Estimates for ideal, clean interfaces

ML-r2SCAN+rVV10 run on bcc W (110) deposited on BeO (11-20) (remark: this method failed a lab check: work of separation) finished: work of separation = 1.23 J/m²
ML-r2SCAN+rVV10 run on P4/mmm MnIr(110) on Pm-3m TmAu(100) finished: work of separation = 3.57 J/m²
ML-r2SCAN+rVV10 run on Ti2N (111) deposited on TiS3 (10-1) (remark: this method failed a lab check: work of separation) finished: work of separation = 4.15 J/m²
ML-r2SCAN+rVV10 run on Pm-3m ScAl3(111) on R-3m B(10-11) (remark: this method failed a lab check: work of separation) finished: work of separation = 3.13 J/m²
ML-r2SCAN+rVV10 run on Zr(0001) on NiSi(011) (MnP structure) (remark: this method has passed no lab check, and failed one on pairs that react) finished: work of separation = 4.19 J/m²
ML-r2SCAN+rVV10 run on NaMgF3 (010) deposited on Sr2Ge (001) finished: work of separation = 0.59 J/m²
ML-r2SCAN+rVV10 run on Sr2Nb5O9 (001) deposited on Mg3Sb2 (0001) (remark: this method failed a lab check: work of separation) finished: work of separation = 1.34 J/m²
ML-r2SCAN+rVV10 run on P6/mmm SrAg5(0001) on R-3m PdCoO2(0001) finished: work of separation = 3.48 J/m²
ML-r2SCAN+rVV10 run on Be(0001) on Bi2O3(010) (bismite structure) (remark: this method failed a lab check: a work of adhesion's change between two substrates) finished: work of separation = 1.19 J/m²
ML-r2SCAN+rVV10 run on Pm-3m ScRh3(100) on I4mm Pb2ZrTiO6(100) [perovskite (110)] (remark: this method failed a lab check: work of separation) finished: work of separation = 2.37 J/m²
ML-r2SCAN+rVV10 run on Ba3SnO (100) deposited on Ca2Ta2O7 (100) (remark: this method failed a lab check: work of separation) finished: work of separation = 1.38 J/m²
ML-r2SCAN+rVV10 run on NiAl (110) deposited on BaNbO3 (100) finished: work of separation = 1.86 J/m²
ML-r2SCAN+rVV10 run on Pm-3m Sr3SnO(100) on P-6m2 ZrTe(10-10) finished: work of separation = 1.2 J/m²
ML-r2SCAN+rVV10 run on Ni (111) deposited on TaB2 (10-11) finished: work of separation = 4.38 J/m²
ML-r2SCAN+rVV10 run on Pd (100) deposited on PbSe (110) (remark: this method failed a lab check: work of separation) finished: work of separation = 1.92 J/m²
ML-r2SCAN+rVV10 run on Ir2P (110) deposited on SrHg (110) finished: work of separation = 2.83 J/m²
ML-r2SCAN+rVV10 run on Ni (100) deposited on Ni3Si (100) finished: work of separation = 5.87 J/m²
ML-r2SCAN+rVV10 run on Al (110) deposited on HoTl (110) finished: work of separation = 1.91 J/m²
ML-r2SCAN+rVV10 run on Fm-3m LaBi(100) on P212121 BaSiO3(001) (remark: this method failed a lab check: work of separation) finished: work of separation = 0.86 J/m²
ML-r2SCAN+rVV10 run on Rb2CaH4 (001) deposited on ScAlN2 (010) [wurtzite (10-10)] finished: work of separation = 0.7 J/m²
ML-r2SCAN+rVV10 run on ZrTe2 (0001) deposited on PbBr2 (100) (remark: this method failed a lab check: work of separation) finished: work of separation = 0.15 J/m²
ML-r2SCAN+rVV10 run on TiSb2 (112) deposited on Mg2PN3 (100) (remark: this method failed a lab check: work of separation) finished: work of separation = 1.35 J/m²
ML-r2SCAN+rVV10 run on cubic GeTe (110) deposited on AgGaSe2 (101) finished: work of separation = 0.43 J/m²
ML-r2SCAN+rVV10 run on HfGe2 (010) deposited on LuIr2 (111) finished: work of separation = 3.92 J/m²